Wherever a method is named below, the value is a machine-learned estimate of what it would give, not a calculation or measurement. Some random noise has been added.

For the Fe$_\text{i}$–Ni$_\text{Ge}$ pair in zinc-blende GeSi (alloy with ordered site occupancy), the E$_{bind}$ for neutral pair from neutral constituents (energy released on pairing) expected from ML-estimated HSE06 is 1.5 eV.
Based on ML-estimated HSE06, the binding energy of the complex (neutral pair from neutral constituents, isolated defects minus complex) for Ag on Ge's site next to B on Ge's site in diamond-cubic Ge (Fd-3m) is estimated at 0.01 eV.
The ML-estimated HSE06 association energy (neutral defects, positive if bound) for a F_{Ge}-Ni_{Ge} pair in α-Ge is 1.4 eV.
Evaluating the incremental binding energy (separate cluster and interstitial minus the combined complex, all neutral) for interstitial Ag bound to a single Al2V defect in diamond cubic Si (Fd-3m) with ML-estimated HSE06 gives 3.58 eV.
The short answer is that the ML-estimated HSE06 binding energy (positive if they attract) (between neutral defects) for the Feᵢ-Hf_Si associate in zinc blende SiGe (ordered arrangement of the alloy atoms) is 0.8 eV.
The predicted interstitial trapping energy for the complex formed when an interstitial W atom joins the vacancy-dopant cluster Al4V in diamond cubic Si (Fd-3m) (remark: all defects neutral), using ML-estimated HSE06, is 2.4 eV.
Density functional theory with ML-estimated HSE06 puts the pairing energy (neutral defects, energy cost of separating the pair) for hydrogen in an interstitial position adjacent to a ruthenium dopant on a silicon site in zinc-blende GeSi (F-43m, cubic, modeled as an ordered alloy) at 2.27 eV.
[ML-estimated HSE06] The binding energy Eb (isolated defects minus complex) for neutral defects for N on Ge's site next to Pd on Ge's site in diamond-cubic Ge (Fd-3m) is 1.83 eV.
Note that the ML-estimated HSE06 pairing energy for neutral pair from neutral constituents (energy released on pairing) for the Na_Si–Co_i complex in Si-I is 2.2 eV.
